Machine-learning estimates, not calculations

At the ML-r²SCAN+rVV10 level, C15 MgCu₂(110) covered by orthorhombic YGe(010) shows a work of separation of 2.48 J/m2.
At the ML-r²SCAN+rVV10 level, orthorhombic TcP₃(100) covered by AlB2-type YSi₂(101̄1) (remark: this method failed a lab check: work of separation) shows a work of separation of 1.81 J/m2.
According to ML-r²SCAN+rVV10, Pm-3m MgAg(110) on P4/nmm CuMnAs(100) has a work of separation of 1.8 J/m2.
At the ML-r²SCAN+rVV10 level, Pd(001) bonded to anti-rutile-structured Ti₂N(110) (remark: this method has passed no lab check, and failed one on pairs that react) shows a work of separation of 4.49 J/m2.
At the ML-r²SCAN+rVV10 level, P4132 Nb3Al2C(100) on I4/mmm VNi3(001) shows a work of separation of 4.68 J/m2.
At the ML-r²SCAN+rVV10 level, Pd(111) bonded to CuAl2-structured Ta₂Si(101) (remark: this method has passed no lab check, and failed one on pairs that react) shows a work of separation of 4.7 J/m2.
At the ML-r²SCAN+rVV10 level, orthorhombic Mg₂SiO₄(100) covered by monoclinic TiO(001) (remark: this method failed a lab check: work of separation) shows a work of separation of 1.48 J/m2.
At the ML-r²SCAN+rVV10 level, cubic Ba₃SnO(100) covered by bcc Nb(100) shows a work of separation of 1.82 J/m2.
At the ML-r²SCAN+rVV10 level, orthorhombic FeP₂(001) covered by hexagonal LaZn₅(0001) (remark: this method failed a lab check: work of separation) shows a work of separation of 3.02 J/m2.
According to ML-r²SCAN+rVV10, bcc K(110) covered by bcc Na(100) has a work of separation of 0.32 J/m2.
According to ML-r²SCAN+rVV10, tetragonal CuBSe₂(101) covered by C49 ZrSi₂(021) (remark: this method failed a lab check: work of separation) has a work of separation of 1.35 J/m2.
At the ML-r²SCAN+rVV10 level, R-3 Te4O9(0001) on Pn-3m SiC2N4(111) shows a work of separation of 0.97 J/m2.
According to ML-r²SCAN+rVV10, cubic CdF₂(110) covered by hexagonal Ta₂AlC(0001) (remark: this method failed a lab check: work of separation) has a work of separation of 2.42 J/m2.
According to ML-r²SCAN+rVV10, cubic LuMg(100) covered by β′-NbRu(101) has a work of separation of 3.35 J/m2.
At the ML-r²SCAN+rVV10 level, CsCl-type PrCd(100) covered by α-V₂C(111) shows a work of separation of 3.23 J/m2.
According to ML-r²SCAN+rVV10, Al3Sc(111) on W2C(101) (ζ-Fe2N structure) (remark: this method has passed no lab check, and failed one on pairs that react) has a work of separation of 3.5 J/m2.